Estimated by a model fitted to DFT

crystal; system; theory; remark; result
orthorhombic Si2N2O; Ag substituting for Si next to P on the N site; ML-HSE06; shallow levels aren't counted; E(-1/-2) − E_VBM 3.4 eV
anatase TiO2; first-neighbour pair formed by a vacancy on the O sublattice and an extra Ni atom between lattice sites; ML-predicted HSE06; shallow levels aren't counted; +3/+2 charge-state transition energy above the VBM 2.9 eV